Learned estimates of DFT results for possibly hypothetical materials (not calculations):

Crystal & Symmetry & Functional & Shear modulus G [GPa] \\
\hline
TlCa3N3 & P63/m & ML-DFT (r2SCAN) & 43.0 \\